Surrogate-model predictions.

| Crystal | Theory | Remark | Conduction-band offset (Al0.0625Ga0.9375As0.75Sb0.25 minus ZnTe) [eV] |
|---|---|---|---|
| ZnTe–Al0.0625Ga0.9375As0.75Sb0.25 heterointerface, pseudomorphic on InP(001) | ML-HSE06 + spin-orbit coupling | this method failed a lab check | -1.04 |